Values estimated by a neural network (not calculations):

Q: What does ML-r²SCAN give for NbSrRb2O3F3 (space group R3m)?
A: The incompressibility is 61 GPa.

Task: estimate the ML-r2SCAN and HSE06 result for BiBaCsTeO6 (space group P4/nmm).
Answer: electronic contribution to the dielectric constant 4.45